Neural-network predictions for possibly hypothetical materials.

With ML-r2SCAN, we obtain for ThBe14HC4N5 (C2, monoclinic) a static dielectric constant of 18.3.
With ML-r²SCAN+rVV10 with HSE06 band edges, we obtain for CuZn(110) deposited on monazite-structured LaPO4(010) an electron barrier of 3.58 eV.
With ML-r2SCAN, we obtain for the (110) surface of YMg3MnB6 (Immm) a surface energy of 1.67 J/m².
Calculations on a (10-11) slab of Nb3O6Ti (R-3, rhombohedral) with ML-r²SCAN+U yield a surface energy of 1.01 J/m².
Calculations on MoNb2Re2 (P4mm, tetragonal) with ML-r2SCAN yield a resistivity at 300 K of 6.0 μΩ cm.
With ML-r²SCAN+rVV10 with HSE06 band edges, we obtain for a Pd(100) contact to ML InSe (remark: this method failed a lab check) an electron barrier of 0.65 eV.
Calculations on Sr2Mg3S5 (P-6) with ML-HSE06 yield an estimated band gap of 3.33 eV.
Calculations on AlAu2Pt (P4mm, tetragonal) with ML-r2SCAN yield a bulk modulus of 168 GPa.
Calculations on Al7N6O2Rb (I-4m2, tetragonal) with ML-r²SCAN, quasi-harmonic to first order yield a mean linear thermal expansion at 300 K by r2SCAN of 4.2 10⁻⁶/K.
With ML-r2SCAN, we obtain for BeSe4Zn3 (I-42m, tetragonal) (remark: without LO-TO splitting) a highest zone-center phonon frequency of 469 cm⁻¹.
With ML-r2SCAN, we obtain for a (110) slab of Si3Sr3Y2 (Fmm2, orthorhombic) a surface energy of 0.80 J/m².
Calculations on Br_Se in spinel In2MgSe4 with ML-r²SCAN+rVV10 with HSE06 band edges (remark: further charges may be stable) yield a transition level above valence band (+1/0) of 1.70 eV.
Calculations on YGaO3/Na0.5Ag0.5SbO3 on YAl0.5Sc0.5O3(001) with an ML model of a dielectric-dependent hybrid + SOC (remark: this method failed a lab check) yield a hole barrier from the first layer into the second of -0.89 eV.
With ML-HSE06 + SOC, we obtain for Cd3MgTe4 (Amm2, orthorhombic) a hole mass of 0.57 m_e.
With ML-r²SCAN+rVV10 with HSE06 band edges, we obtain for cubic GeTe(100) on RuSi(110) a valence offset (film less substrate) of 0.19 eV.
With ML-r²SCAN with HSE06 band edges, we obtain for Li on Sr's site in Sr3WO6 (R-3c) (in the growth that favours it most) (remark: further charges may be stable) a formation energy with Fermi level in mid gap of 0.82 eV.
With ML-r2SCAN, we obtain for PtRu3Ti4 (Pmmm, orthorhombic) a plasma frequency of 4.32 eV.
Calculations on Na2CdI4 (Pnma) with ML-r²SCAN+rVV10 yield a mean electron effective mass of 0.45 electron masses.
Calculations on a ZrN(100)/ScF3(110) stack with ML-r²SCAN+rVV10 with HSE06 band edges (remark: this method failed a lab check) yield an electron barrier of 1.26 eV.
With ML-r2SCAN, we obtain for the (31-1) surface of Ba2ScAg5S6 (C2/m) a surface energy of 0.44 J/m².
Calculations on Al_Si in Se3Si (C2/m, monoclinic) with ML-r²SCAN+rVV10 with HSE06 band edges (remark: further charges may be stable) yield a transition level above valence band (0/-1) of 0.62 eV.
Calculations on KP6Rb2 (P4/mbm, tetragonal) with ML-r²SCAN+rVV10 yield a static dielectric constant of 7.5.
Calculations on a (111) slab of Au2Ga2La (Fddd, orthorhombic) with an ML model of the study of adsorption in HSE06+D4 (starting from r²SCAN's structures) yield an adsorption energy of H by HSE06+D4 of -0.27 eV.
Calculations on a (310) slab of Ga2S5 (I4/m, tetragonal) (from the bulk band edges) with ML-HSE06 yield an ionization potential of 6.64 eV.